Surrogate-model predictions

When the rhombohedral Bi(0001)/hexagonal Mg(101̄0) interface is calculated with estimated r²SCAN+rVV10, the work of separation is 0.74 J/m².
When the tetragonal SnO(001)/cubic AlSb(100) interface is calculated with estimated r²SCAN+rVV10, the work of separation is 0.5 J/m².
We ran estimated r²SCAN+rVV10 on the tetragonal Cu₂CdSnTe₄(101)/cubic KF(100) interface and found that its work of separation is 0.2 J/m².
When the tetragonal NbPd₃(001)/cubic Po(100) interface is calculated with estimated r²SCAN+rVV10, the work of separation is 1.98 J/m².
When I4/mcm Nb5Si3(101) on Pbam Ca2SnO4(010) is calculated with estimated r²SCAN+rVV10 (remark: this method failed a lab check: work of separation), the work of separation is 3.1 J/m².
When the hexagonal Ti₃Al(0001)/rhombohedral Ba₃As₂O₈(0001) interface is calculated with estimated r²SCAN+rVV10 (remark: this method failed a lab check: work of separation), the work of separation is 0.92 J/m².
We ran estimated r²SCAN+rVV10 on I-4 ZnIn2Te4(100) on Fm-3m NaI(100) and found that its work of separation is 0.16 J/m².
We ran estimated r²SCAN+rVV10 on the cubic NbIr₃(100)/tetragonal HfSiO₄(101) interface (remark: this method failed a lab check: work of separation) and found that its work of separation is 2.15 J/m².